* TlPd2S3 (thallium palladium sulfide) (P-3m1, #164): ML-r2SCAN r2SCAN-calculated ε_inf 15.5
* NaTi12B6S6N6 (P-62m, #189): ML-r2SCAN K_0 97 GPa
* a-SiO2/a-HfO2 heterostructure with a ternary oxide interlayer of 75 cation% P and 25 cation% Li: ML-r2SCAN (remark: a learned potential made the glass; this method failed a lab check; the HfO2 is largely crystalline) shift in threshold voltage -0.706 V
* SrCa11 intermetallic (P6/mmm, #191): ML-r2SCAN modulus of rigidity 8.4 GPa
* SrGdO2 (strontium gadolinium oxide) (R-3m, #166): ML-PBEsol modulus of rigidity 74 GPa
* CaCN2 (P21/c), C migration by the vacancy mechanism, charge: 3, path: the easiest: ML-HSE06 on a learned potential's paths activation energy for migration 1.26 eV
* Rh3V (Immm): ML-r2SCAN plasma frequency ω_p 5.22 eV
* amorphous Al71Si21Zr8 oxide: ML-r2SCAN (remark: a learned potential made the glass) static relative permittivity 8.4
* In impurity in Mo at T = 550 K: ML-r2SCAN ΔG_seg (bulk → GB) -0.94 eV
* Lu3GaO6 (lutetium gallium oxide) (Cmc2_1, #36): ML-r2SCAN effective mass (holes) 2.18 m_e
* BaRhGe3 (barium rhodium germanide) (I4mm, #107): ML-r2SCAN plasma frequency ω_p 4.09 eV
* ordered Ge0.5Si0.5As (P6_3mc, #186): ML-PBEsol modulus of rigidity 20.8 GPa
* crystalline Ni3Al gate electrode on a-Al2O3, interfacial oxygen 2 nm⁻²: ML-r2SCAN (remark: a learned potential made the glass; this method failed a lab check) effective gate work function φ_m,eff 4.90 eV
* SrAs2Te (Cmcm), neutral Te vacancy, Te-rich: ML-r2SCAN formation enthalpy 1.69 eV
* Yb2ScTa4C16 (ytterbium scandium tantalum carbide) (Imm2, #44): ML-r2SCAN K_0 182 GPa
* AlTeSb2 (I-42d), (110) surface: ML-r2SCAN surface energy per unit area 0.25 J m-2
* Ga3O3N (R-3m, #166), N-on-O antisite defect: ML-HSE06 (remark: further charges may be stable) E(0/1-) - E_VBM 1.21 eV
* amorphous Mg–Si–B–O–N (16.3 at.% Mg, 14.6 at.% Si, 10.9 at.% B, 51.3 at.% O and 7 at.% N): ML-r2SCAN+rVV10 (remark: a learned potential made the glass) ρ 2.60 g/cm³
* calcium titanate-type MgAl2O4, Ni incorporated on the Mg sublattice: ML-HSE06 (remark: further charges may be stable) E(1+/0) - E_VBM 1.21 eV
* ordered SrIr3Ga1.875Al0.125 (Cmm2, #35): ML-r2SCAN modulus of rigidity 75 GPa
* In (P6_3/mmc, #194), dilute substitutional P dopant: ML-r2SCAN+rVV10 enthalpy of solution from the pure element 0.44 eV
* LaSn3 deposited on Ge (100): ML-r2SCAN with HSE06 band edges (remark: this method failed a lab check) E_c − E_F at the interface 0.33 eV
* Sc3IrZn3 intermetallic (C2/m, #12): ML-r2SCAN ΔE_f -0.54 eV per atom
* Gd(SeO3)F (P-1): ML-DD-r2SCANH with spin-orbit coupling predicted energy gap 7.47 eV